ML-r2SCAN and r2SCAN+rVV10 predicts that CsCd5Br11 [C2/m] has a highest polar longitudinal optical phonon frequency of 196 1/cm.

ML-r2SCAN and r2SCAN+rVV10 predicts that BaGa2Te4 [P4/nbm] has a highest polar longitudinal optical phonon frequency of 230 1/cm.

ML-DFT (r2SCAN) predicts that BaCu2GeS4 [P3121] has a highest polar longitudinal optical phonon frequency of 398 1/cm.

ML-r2SCAN+rVV10 and r2SCAN gives UO2F2 [Pmc21] a highest polar longitudinal optical phonon frequency of 1036 1/cm.

ML-DFT (r2SCAN) predicts that KRaBO3 [P21/c] has a highest polar longitudinal optical phonon frequency of 1332 1/cm.

ML-r2SCAN+rVV10 and r2SCAN gives BaLaRbSeO2 [Cmcm] a highest polar longitudinal optical phonon frequency of 505 1/cm.

ML-r2SCAN and r2SCAN+rVV10 gives HgGaAlS4 [I-4] a highest polar longitudinal optical phonon frequency of 474 1/cm.

ML-DFT (r2SCAN) predicts that TbInSeS2 [P-1] has a highest polar longitudinal optical phonon frequency of 340 1/cm.